* AuPd2Sn (P63/mmc): ML-r²SCAN estimated band gap 0.00 eV
* (Al2O3)0.818(SrO)0.182 glass: ML-r²SCAN (remark: a learned potential made the glass) static dielectric constant 8.9